Neural-network predictions for real and hypothetical materials (not simulated directly).

When Al8 C12 Ga4 Th3 (P2) is calculated with ML-r2SCAN, the hole mass is 0.90 m_e. When F6 Mg1 Ni1 Pd1 (P42nm) is calculated with ML-r2SCAN+U, the hole mass is 8.2 m_e.